Within ML-DFT-r2SCAN, Ti₃Ga on top of InAlP₂(001) is found to have an interface energy of -0.38 J m-2.